Machine-learning estimates for real and hypothetical materials.

We ran ML-r²SCAN on Nb2Se3 on α-Ga2O3(0001) and found that its γ_int is 0.5 J/m2. When the MoNi3–InGaP2 (110) interface is calculated with ML-r²SCAN, the γ_int is 0.4 J/m2. We ran ML-r²SCAN on the TaSn2–In2AsP (110) interface and found that its γ_int is 0.8 J/m2. We ran ML-r²SCAN on the Pt3Sn–O-terminated diamond (001) interface and found that its γ_int is -0.3 J/m2. We ran ML-r²SCAN on the Hf5Ge3–ZnSe (110) interface and found that its γ_int is 0.3 J/m2. We ran ML-r²SCAN on the Ti5Ge3–β-Ga2O3 (-201) interface and found that its γ_int is -2.3 J/m2. We ran ML-r²SCAN on the Pd3B–AlGaSb2 (001) interface and found that its γ_int is -0.2 J/m2. We ran ML-r²SCAN on the Zr2Ag–ZnSe (001) interface and found that its γ_int is -0.6 J/m2.